C$_{4}$H$_{5}$N$_{3}$O$_{4}$S in P2$_{1}$/c, #14 | ML-HSE06 | estimated bandgap energy 4.39 eV
RbCoIBrCl$_{2}$ in P2/m, #10 | ML-HSE06 | estimated bandgap energy 0.98 eV
WSb$_{2}$O$_{6}$ in Aea2, #41 | ML-HSE06 | estimated bandgap energy 2.81 eV
C$_{6}$H$_{7}$IO$_{3}$ in P2$_{1}$2$_{1}$2$_{1}$, #19 | ML-HSE06 | estimated bandgap energy 4.55 eV
CsBaBr$_{3}$ in C2/c, #15 | ML-HSE06 | estimated bandgap energy 5.55 eV
La3Ce4NdO8 in Imma | ML-HSE06 (remark: 4f levels left out) | estimated bandgap energy 0.00 eV
NbOsCuGa in F-43m | ML-HSE06 | estimated bandgap energy 0.00 eV
Sr$_{3}$Ir$_{2}$TiO$_{9}$ in P$\bar{3}$m1, #164 | ML-HSE06 | estimated bandgap energy 0.00 eV